Estimates, from a fitted model

For each compound: ML-estimated bulk modulus [GPa]; ML-estimated Debye θ [K]; ML-estimated enthalpy of formation [eV per atom]; ML-estimated total thermal conductivity [W/(m K)]; ML-estimated average volume per atom [Å^3]
AsBiTe2O8 = 53, 270, -1.26, 1.27, 14.59
Nb0.1Mo0.9 = 255, 440, -0.05, 105, 15.72
SrLiMoF7 = 43.0, 330, -3.23, 1.50, 13.88
RuZn12 = 96, 310, -0.12, 37.0, 14.69
Yb3Cd2I13 = 14.2, 110, -1.21, 0.60, 40.5
Ti0.43Ni2Sn2.57 = 120, 300, -0.33, 16.5, 17.38
Mn0.46Fe0.54 = 127, 430, -0.02, 17.4, 12.09
NdO2 = 156, 410, -3.24, 4.62, 13.93